crystal & symmetry & case & theory & isochoric heat capacity [MJ/(m³ K)] \\
\hline
cubic Co2 La2 S14 Te2 W7 & F-43m & at 300 K & ML-r2SCAN+rVV10 & 1.83 \\
YTaN3 & P21/c & at 300 K & ML-DFT-r2SCAN & 2.45 \\
hexagonal Al1 Nd3 Ni1 S7 & P63 & at 300 K & ML-DFT-r2SCAN & 1.72 \\
trigonal Ge1 O6 Ti1 Zr1 & P-31c & at 300 K & ML-DFT-r2SCAN & 2.86 \\
orthorhombic Bi1 Cl3 Mg3 O3 & Pnma & at 300 K & ML-DFT-r2SCAN & 1.99 \\
monoclinic ordered Hg0.25Zn0.75O & Pm & at 300 K & ML-DFT-r2SCAN & 2.64 \\
orthorhombic As1 Ga1 Na2 S4 & Pmn21 & at 300 K & ML-DFT-r2SCAN & 1.63 \\
Mg4Cu2WUO12 & P4/m & at 300 K & ML-DFT-r2SCAN & 2.87 \\